A fitted model's guesses for possibly hypothetical materials (not first-principles results).

1. AuAgNBr (P4/mmm), (100) surface plane: ML-r2SCAN surface energy σ 0.19 J/m2
2. ZnAuYb (Pnma), (100) surface plane: ML-r2SCAN surface energy σ 1.15 J/m2
3. Zr2NiBi2Sb (Cmcm), (001) surface: ML-r2SCAN surface energy σ 0.73 J/m2
4. LuBeAsSe (P-1), (100) surface: ML-r²SCAN+rVV10 surface energy σ 0.67 J/m2
5. ThIrTi2 (Fm-3m), (111) surface plane: ML-r2SCAN surface energy σ 1.34 J/m2
6. NbPd6Al (P4/mmm), (001) surface: ML-r2SCAN surface energy σ 1.74 J/m2
7. Ti6Zr2Hf (P-6), (21-31) surface plane: ML-r²SCAN+rVV10 surface energy σ 2.22 J/m2
8. ZrPtSi (Pnma), (101) surface: ML-PBEsol surface energy σ 2.34 J/m2
9. Mn2LaGeN (Cmcm), (100) surface plane: ML-r2SCAN surface energy σ 1.51 J/m2
10. Mn3Au6S8 (R-3m), (0001) surface: ML-r²SCAN+D4 surface energy σ 0.43 J/m2
11. β-ammonium lithium sulfate (Pna21), (110) surface plane: ML-r²SCAN+U surface energy σ 0.31 J/m2
12. W5Ta7 (P4/mmm), (110) surface plane: ML-r2SCAN surface energy σ 2.96 J/m2
13. Hf2Ca2N (P-3m1), (0001) surface: ML-r2SCAN surface energy σ 0.51 J/m2
14. In6Ni3Ce (Pmmn), (021) surface plane: ML-r2SCAN surface energy σ 1.05 J/m2
15. Sn2Ni2Co2NaF14 (Cmc21), (100) surface plane: ML-r²SCAN+U surface energy σ 0.39 J/m2
16. trizirconium tetranitride (Zr3N4) (R-3m), (10-11) surface plane: ML-PBEsol surface energy σ 1.47 J/m2
17. AlAsS4 (P-42c), (001) surface plane: ML-r2SCAN surface energy σ 0.09 J/m2
18. Al3Si (P21/m), (012) surface plane: ML-r2SCAN surface energy σ 0.83 J/m2
19. TlCa3C (Pm-3m), (310) surface plane: ML-r²SCAN+rVV10 surface energy σ 0.87 J/m2
20. TiSbIr2 (P4/mmm), (211) surface plane: ML-r2SCAN surface energy σ 1.06 J/m2
21. ordered In0.75Al0.25P (P-4m2), (113) surface plane: ML-r²SCAN+rVV10 surface energy σ 0.99 J/m2
22. ZrCu4Zn (F-43m), (110) surface: ML-r2SCAN surface energy σ 1.91 J/m2
23. AlPdNi4P (P4/mmm), (101) surface plane: ML-r2SCAN surface energy σ 2.07 J/m2
24. SnCuCa (Pnma), (100) surface plane: ML-r2SCAN surface energy σ 0.91 J/m2
25. BiZnNaSb (I4/mmm), (102) surface plane: ML-r2SCAN surface energy σ 0.31 J/m2
26. Sn2Rh2Sc (I4/mmm), (001) surface plane: ML-r2SCAN surface energy σ 0.69 J/m2
27. GdSiBr (P-3m1), (0001) surface: ML-r²SCAN+rVV10 surface energy σ 0.11 J/m2
28. Pd2GaScF14 (Im-3m), (211) surface plane: ML-r²SCAN+rVV10 surface energy σ 0.77 J/m2
29. Rh6Mn5Ge (Immm), (010) surface plane: ML-r2SCAN surface energy σ 2.05 J/m2
30. ScIn24Al7N32 (P1), (1-11) surface: ML-r2SCAN surface energy σ 1.58 J/m2
31. FeLiSiO4 (R3), (01-15) surface plane: ML-r²SCAN+U+rVV10 surface energy σ 1.23 J/m2
32. Fe3Ni2Ca (Cmcm), (110) surface plane: ML-r2SCAN surface energy σ 1.59 J/m2